Estimates for ideal, clean interfaces

Q: What does estimated r2SCAN+rVV10 give for Cmcm TiSi2(010) on Pm-3m ScAl3(111)?
A: The interfacial work of separation is 2.76 J m-2.

Q: What does estimated r2SCAN+rVV10 give for I4/mmm Ba4As2O(001) with a Pa-3 CuS2(100) overlayer (remark: this method failed a lab check: work of separation)?
A: The interfacial work of separation is 0.94 J m-2.

Q: What does estimated r2SCAN+rVV10 give for F-43m NiMnSb(111) with a P63/mmc Ru(0001) overlayer?
A: The interfacial work of separation is 4.05 J m-2.

Q: What does estimated r2SCAN+rVV10 give for F-43m CdSe(111)A with a F-43m ZnTe(111)B overlayer?
A: The interfacial work of separation is 1.47 J m-2.

Task: estimate the estimated r2SCAN+rVV10 result for F-43m ScPtSb(110) with an Im-3m Nb(110) overlayer (remark: this method failed a lab check: work of separation).
Answer: interfacial work of separation 3.4 J m-2

Q: What does estimated r2SCAN+rVV10 give for Pm-3m CsBr(110) with a Fm-3m CoSi2(110) overlayer (remark: this method failed a lab check: work of separation)?
A: The interfacial work of separation is 0.45 J m-2.

Task: estimate the estimated r2SCAN+rVV10 result for the interface between Nb(110) and graphite-structured C(0001) (remark: this method failed its lab check).
Answer: interfacial work of separation 1 J m-2

Task: estimate the estimated r2SCAN+rVV10 result for I-42d AgAlSe2(101) with a Pnma Ir2Si(001) overlayer (remark: this method failed a lab check: work of separation).
Answer: interfacial work of separation 1.77 J m-2

Q: What does estimated r2SCAN+rVV10 give for Pbcn V2C(111) with a Pmmn Cu3Al(100) overlayer?
A: The interfacial work of separation is 3.39 J m-2.

Q: What does estimated r2SCAN+rVV10 give for the interface between Co(0001) and Ti-terminated Ti3AlC2(0001) (remark: this method has passed no lab check, and failed one on pairs that react)?
A: The interfacial work of separation is 4.84 J m-2.

Task: estimate the estimated r2SCAN+rVV10 result for I4/mmm Na3PaF8(110) with a F-43m ScPdSb(110) overlayer.
Answer: interfacial work of separation 0.97 J m-2

Q: What does estimated r2SCAN+rVV10 give for I-4 ZnIn2Se4(100) with an I-42d CdGeAs2(100) overlayer?
A: The interfacial work of separation is 0.85 J m-2.

Q: What does estimated r2SCAN+rVV10 give for R-3m KLaTe2(10-11) with a P-3m1 CaMg2Bi2(0001) overlayer?
A: The interfacial work of separation is 0.42 J m-2.

Q: What does estimated r2SCAN+rVV10 give for Pa-3 SrN2O6(110) with a Pm-3m Sr3BiN(110) overlayer?
A: The interfacial work of separation is 0.87 J m-2.

Task: estimate the estimated r2SCAN+rVV10 result for P-6m2 WC(10-10) with a Pnma PtGe(011) overlayer.
Answer: interfacial work of separation 2.33 J m-2

Task: estimate the estimated r2SCAN+rVV10 result for P4/mbm Nb3Si2(111) with a P-3m1 Ta2C(01-11) overlayer.
Answer: interfacial work of separation 4.28 J m-2